A fitted model's guesses for real and hypothetical materials:

| Formula | Symmetry | System | Functional | Remark | Result |
|---|---|---|---|---|---|
| AgYBaTe3 | No. 63 | H_i, at the allowed chemical potentials that minimize its formation energy | ML-r2SCAN+rVV10 with HSE06 band edges | further charges may be stable | E_form (EF at midgap) 1.95 eV |
| Ti3Bi2O9 | No. 11 | Al_Ti, at the allowed chemical potentials that minimize its formation energy | ML-r2SCAN with HSE06 band edges | further charges may be stable | E_form (EF at midgap) 0.12 eV |
| YScO3 | Pnma | Eu on Y's site, in the growth that favours it most | ML-r2SCAN with HSE06 band edges | further charges may be stable | E_form (EF at midgap) 0.09 eV |
| CaTiO3 | Pnma | Nb on Ti's site | an ML model of the study of a defect (r2SCAN, against HSE06's band edges) | further charges may be stable | defect formation energy at mid-gap under the most favorable growth conditions -1.07 eV |
| InScO3 | P63/mmc | C on O's site, in the growth that favours it most | ML-r2SCAN with HSE06 band edges | further charges may be stable | E_form (EF at midgap) 4.35 eV |
| W2Ba3O9 | No. 167 | F_Ba, at the allowed chemical potentials that minimize its formation energy | ML-r2SCAN with HSE06 band edges | further charges may be stable | E_form (EF at midgap) 2.14 eV |
| Ti3SiO8 | No. 21 | Cl_O, at the allowed chemical potentials that minimize its formation energy | ML-r2SCAN with HSE06 band edges | further charges may be stable | E_form (EF at midgap) 0.58 eV |
| MgSr2BaSi2O8 | No. 164 | I_O, at the allowed chemical potentials that minimize its formation energy | ML-r2SCAN with HSE06 band edges | further charges may be stable | E_form (EF at midgap) 3.58 eV |
| AgSrSb | No. 26 | V_Ag, at the allowed chemical potentials that minimize its formation energy | ML-r2SCAN+rVV10 with HSE06 band edges | further charges may be stable | E_form (EF at midgap) -0.21 eV |
| TaBiO4 | No. 52 | N_O | an ML model of the study of a defect (r2SCAN, against HSE06's band edges) | further charges may be stable | defect formation energy at mid-gap under the most favorable growth conditions 2.75 eV |
| Au2O | Pn-3m | Au vacancy, in the growth that favours it most | ML-r2SCAN with HSE06 band edges | further charges may be stable | E_form (EF at midgap) 0.69 eV |
| Be2SiCN4 | No. 7 | F_i | an ML model of the study of a defect (r2SCAN, against HSE06's band edges) | further charges may be stable | defect formation energy at mid-gap under the most favorable growth conditions 6.56 eV |
| Al2Si2O7 | No. 15 | V_O, at the allowed chemical potentials that minimize its formation energy | ML-r2SCAN with HSE06 band edges | further charges may be stable | E_form (EF at midgap) 1.43 eV |
| Ag2GaAlTe4 | I-4 | Ge on Ga's site, in the growth that favours it most | ML-r2SCAN+rVV10 with HSE06 band edges | further charges may be stable | E_form (EF at midgap) 0.73 eV |
| Ta4CaO11 | No. 182 | S_i | an ML model of the study of a defect (r2SCAN, against HSE06's band edges) | further charges may be stable | defect formation energy at mid-gap under the most favorable growth conditions 1.95 eV |
| C18H32O22Y2 | P-1 | Mg on Y's site, in the growth that favours it most | ML-r2SCAN with HSE06 band edges | further charges may be stable | E_form (EF at midgap) 0.96 eV |